compound; symmetry; system; functional; remark; trap level Et − Ev (1-/0) [eV]
arsenious sulfide; P-1; carbon atom occupying a sulfur lattice site; ML-r2SCAN+rVV10 with HSE06 band edges; further charges may be stable; 1.51
monoclinic dibarium magnesium disilicate; -; calcium atom occupying a barium lattice site; ML-r2SCAN with HSE06 band edges; further charges may be stable; 6.14
As2SeS2; P2_1/c; oxygen atom occupying an arsenic lattice site; ML-HSE06; further charges may be stable; 0.92
ordered Hf0.5Zr0.5O2; P-1; nitrogen atom occupying an oxygen lattice site; ML-HSE06; further charges may be stable; 2.11